Machine-learning estimates, not calculations

estimated r2SCAN+rVV10 run on tetragonal ZnSnAs2(101) covered by half-Heusler LiAlSi(110) finished: interfacial work of separation = 1.05 J/m2
estimated r2SCAN+rVV10 run on monoclinic TaSb2(10-1) covered by B2 NdCd(111) finished: interfacial work of separation = 2.1 J/m2
estimated r2SCAN+rVV10 run on Cr(110) on top of quartz-type GeO2(0001) (remark: this method failed a lab check: a work of adhesion's change between two substrates) finished: interfacial work of separation = 1.66 J/m2
estimated r2SCAN+rVV10 run on L12 ThRh3(100) covered by antiperovskite Ti3AlC(100) finished: interfacial work of separation = 6.71 J/m2
estimated r2SCAN+rVV10 run on trigonal Pr2O2S(0001) covered by hexagonal AuSn(10-10) (remark: this method failed a lab check: work of separation) finished: interfacial work of separation = 0.64 J/m2
estimated r2SCAN+rVV10 run on trigonal CdAs2O6(10-10) covered by A15 W(100) (remark: this method failed a lab check: work of separation) finished: interfacial work of separation = 4.62 J/m2
estimated r2SCAN+rVV10 run on cubic AlAs(110) covered by trigonal Co2AlSi2(01-11) (remark: this method failed a lab check: work of separation) finished: interfacial work of separation = 1.82 J/m2
estimated r2SCAN+rVV10 run on P42/mnm FeGa3(101) on F-43m GaSb(110) finished: interfacial work of separation = 1.78 J/m2